Surrogate-model predictions

estimated hybrid DFT (HSE06) run on argutite (germanium dioxide), F-B pair (F_O–B_Ge) finished: binding energy (positive if they attract) (Fermi level at the conduction band's bottom) = 1.09 eV
ML-hybrid DFT (HSE06) run on ferroelectric orthorhombic hafnium oxide, N-Lu pair (N_O–Lu_Hf) (remark: shallow levels aren't counted) finished: transition level above valence band (+4/+2) = 1.19 eV
ML-estimated hybrid DFT (HSE06) run on sphalerite zinc selenide, Mo-Ca pair (Mo_Zn–Ca_Zn) finished: binding energy (positive if they attract) (Ca_Zn(0) + Mo_Zn(-1) → Ca_Zn–Mo_Zn(-1)) = 0.06 eV
surrogate hybrid DFT (HSE06) run on monoclinic zirconia, O-Li pair (O_i–Li_i) (remark: shallow levels aren't counted) finished: transition level above valence band (+2/+1) = 0.71 eV
ML-predicted hybrid DFT (HSE06) run on InP (F-43m), Pt migration by the interstitial mechanism, zinc-blende, charge +1 finished: migration barrier = 0.66 eV
surrogate hybrid DFT (HSE06) run on ZnTe (F-43m), O on Te's site next to a vacancy of Te finished: binding energy (positive if they attract) (O_Te(0) + v_Te(0) → O_Te–v_Te(0)) = 0.42 eV
estimated hybrid DFT (HSE06) run on 3C-silicon carbide (F-43m, no. 216), P-Cl pair (P_Si–Cl_C) finished: binding energy (positive if they attract) (between neutral defects) = 0.87 eV
ML-hybrid DFT (HSE06) run on hexagonal La2O3 (P-3m1), Hf on La's site next to Re on La's site finished: binding energy (positive if they attract) (Hf_La(+1) + Re_La(0) → Hf_La–Re_La(+1)) = 0.37 eV
estimated hybrid DFT (HSE06) run on theta-alumina, Ti-K pair (Ti_Al–K_Al) finished: binding energy (positive if they attract) (K_Al(-2) + Ti_Al(0) → K_Al–Ti_Al(-2)) = 0.21 eV
surrogate hybrid DFT (HSE06) run on cubic Y2O3 (Ia-3), Ca on Y's site next to Sn on Y's site finished: binding energy (positive if they attract) (Ca_Y(-1) + Sn_Y(+1) → Ca_Y–Sn_Y(0)) = 0.39 eV
surrogate hybrid DFT (HSE06) run on monoclinic gallium oxide, P-Mg pair (P_O–Mg_Ga) (remark: shallow levels aren't counted) finished: transition level above valence band (+5/+4) = 0.82 eV
surrogate hybrid DFT (HSE06) run on rhombohedral LaAlO3 (R-3c), Mo on La's site next to N on O's site (remark: shallow levels aren't counted) finished: transition level above valence band (0/-1) = 3.72 eV